README: all listed values are machine-learned estimates of what the stated method would give and should not be cited as calculations or measurements. Some random noise has been added.

With the ML-HSE06 functional, the defect-pair binding energy for the nearest-neighbour pair of the Hf-on-Zr substitution and Zn at an interstitial site in ZrSiO4 (remark: all defects neutral) works out to 1.02 eV.
For the defect-defect binding energy of the nearest-neighbour configuration of substitutional Mo on the B site and a single Pd interstitial in bulk hexagonal BN (remark: all defects neutral), ML-HSE06 yields 1.6 eV.
The ML-HSE06 result for the association energy (energy released on pairing, with all species neutral) of an interstitial Cr atom in the first coordination shell of substitutional Ga on the Mg site in MgO (Fm-3m) is 2.4 eV.
ML-HSE06 predicts the binding energy (drop in energy from two distant neutral defects to one neutral pair) for the centre in zinc-blende AlAs resulting from the capture of Ta at an interstitial site by the Al monovacancy to be about 4.9 eV.
For a system consisting of a vacant Se site and Br substituting for Se in adjacent positions in the monolayer MoSe2 lattice, the ML-HSE06 pair binding strength (energy by which the neutral pair lies below its separate neutral constituents) is about 1.2 eV.
Within ML-HSE06, the binding energy for the Sc interstitial in the first coordination shell of an extra Ag atom between lattice sites in zinc-blende GaP (remark: all defects neutral) comes to 0.5 eV.
Evaluating the pairing energy (isolated neutral defects minus neutral pair, positive if bound) for a single Au interstitial as a nearest neighbour of a single Al atom replacing W in bulk 2H-WSe2 with ML-HSE06 gives 1.2 eV.
The ML-HSE06 number for the association energy (energy released on pairing, with all species neutral) of one Hf atom in an interstitial position captured by the Cd vacancy in CdTe (F-43m) is 3.9 eV.
With the ML-HSE06 functional, the binding energy (energy released when two neutral defects form a neutral pair) for the nearest-neighbour pair of In at a site normally held by La and substitutional B on the La site in La2O3 works out to 0.73 eV.
If ML-HSE06 is used for the first-neighbour pair formed by an extra Li atom between lattice sites and the Cr interstitial in zinc-blende GaAs, the resulting binding energy (energy released when two neutral defects form a neutral pair) is about 0.9 eV.
For the N interstitial next to Pt at an interstitial site in BAs (F-43m), ML-HSE06 gives the binding energy (separated minus paired, all defects neutral) as about 3.0 eV.
The ML-HSE06 value of the binding energy (drop in energy from two distant neutral defects to one neutral pair) for the nearest-neighbour configuration of interstitial Cu and Al occupying one Ga site in In0.5Ga0.5As, with In and Ga in alternate (001) planes (the real alloy is mostly random) is about 0.23 eV.
Within ML-HSE06, the binding energy (drop in energy from two distant neutral defects to one neutral pair) for substitutional Ga on the Mg site next to substitutional Cl on the O site in rock-salt MgO comes to 0.7 eV.
What does ML-HSE06 give for the association energy (energy released on pairing, with all species neutral) of Si2N2O containing a single In atom replacing N and the Pt_i defect as nearest neighbours? 6.7 eV.
